{"formula": "hexagonal Li3SnTe4", "sg": "P63/m, No. 176", "case": "neutral lithium-site vacancy, at the Li-rich extreme", "xc": "ML-r2SCAN+rVV10", "formation energy E_f [eV]": 2.47}
{"formula": "rhombohedral PbInTe2", "sg": "R-3m, No. 166", "case": "neutral indium-site vacancy, at the In-rich extreme", "xc": "ML-r2SCAN+rVV10", "formation energy E_f [eV]": 0.54}
{"formula": "cubic CaMg2Te3", "sg": "F-43m, No. 216", "case": "neutral tellurium-site vacancy, at the Te-rich extreme", "xc": "ML-DFT (r2SCAN)", "formation energy E_f [eV]": 3.75}
{"formula": "tetragonal InRuO4", "sg": "I41md, No. 109", "case": "neutral indium-site vacancy, at the In-rich extreme", "xc": "ML-DFT (r2SCAN)", "formation energy E_f [eV]": 6.77}
{"formula": "orthorhombic CePtAl2", "sg": "Cmcm, No. 63", "case": "neutral platinum-site vacancy, at the Pt-rich extreme", "xc": "ML-DFT (r2SCAN)", "formation energy E_f [eV]": 3.86}
{"formula": "monoclinic Ba4Bi2O9", "sg": "P21/c, No. 14", "case": "neutral oxygen-site vacancy, at the O-rich extreme", "xc": "ML-DFT (r2SCAN)", "formation energy E_f [eV]": 1.26}
{"formula": "Zr2TlN MAX phase", "case": "neutral nitrogen-site vacancy, at the N-rich extreme", "xc": "ML-DFT (r2SCAN)", "formation energy E_f [eV]": 4.43}
{"formula": "NbMgN2", "sg": "P4/mmm", "case": "neutral Nb vacancy, Nb-rich", "xc": "ML-DFT (r2SCAN)", "formation energy E_f [eV]": 2.03}
{"formula": "orthorhombic Co2MnGe", "sg": "Imm2, No. 44", "case": "neutral germanium-site vacancy, at the Ge-rich extreme", "xc": "ML-DFT (r2SCAN)", "formation energy E_f [eV]": 2.05}
{"formula": "Ba2PrMoO6", "sg": "P-1", "case": "neutral Ba vacancy, Ba-rich", "xc": "ML-r2SCAN+U", "formation energy E_f [eV]": 4.63}
{"formula": "monoclinic Sc2Th3N6", "sg": "C2/m, No. 12", "case": "neutral nitrogen-site vacancy, at the N-rich extreme", "xc": "ML-DFT (r2SCAN)", "formation energy E_f [eV]": 3.12}
{"formula": "orthorhombic SrWAs", "sg": "Pnma, No. 62", "case": "neutral tungsten-site vacancy, at the W-rich extreme", "xc": "ML-DFT (r2SCAN)", "formation energy E_f [eV]": 0.56}